Estimates for ideal, clean interfaces

Pnnm CuSe2(001) on P63/mmc Zn(0001) was studied in ML-predicted r²SCAN+rVV10, where its work of separation W_sep equals 0.99 J/m^2.

Ir(100) covered by HfB₁₂(100) was studied in ML-predicted r²SCAN+rVV10, where its work of separation W_sep equals 6.26 J/m^2.